Machine-learning estimates, not calculations

At the surrogate r2SCAN+rVV10 level, a film of Im-3m Ir3Ge7(100) on F-43m CdS(100) (remark: this method failed a lab check: work of separation) shows a separation work of 1.45 J m⁻².
At the surrogate r2SCAN+rVV10 level, a film of I41/a BaAu2O4(112) on I41/a SrAu2O4(112) shows a separation work of 1.97 J m⁻².
According to surrogate r2SCAN+rVV10, a film of P21/c MoO2(010) on P4/mmm MnPt(001) has a separation work of 2.49 J m⁻².
At the surrogate r2SCAN+rVV10 level, a film of Pmmn RuB2(100) on Fd-3m YIr2(111) shows a separation work of 4.01 J m⁻².
According to surrogate r2SCAN+rVV10, a film of Fm-3m Ir(100) on Fdd2 Y3Ge5(001) has a separation work of 4.47 J m⁻².
According to surrogate r2SCAN+rVV10, the interface between CuZn(110) and LaAlO3(11−20) (remark: this method failed a lab check: a work of adhesion's change between two substrates) has an ideal work of separation (W_sep) of 1.1 J m⁻².
According to surrogate r2SCAN+rVV10, a film of P63/mmc AuSn(0001) on Pnma GeS(001) (remark: this method failed a lab check: work of separation) has a separation work of 0.77 J m⁻².
At the surrogate r2SCAN+rVV10 level, a film of P42/mnm IrO2(110) on P63/mmc Ru(10-11) shows a separation work of 3.2 J m⁻².